Estimated by a model fitted to DFT

[estimated HSE06] monoclinic hafnium dioxide (P2₁/c, no. 14), Fe replacing Hf next to H at an interstitial site (Fe_Hf–Hᵢ): pairing energy (isolated defects minus complex) for Fe_Hf¹⁻ + Hᵢ¹⁺ → (Fe_Hf–Hᵢ)⁰ = 0.56 eV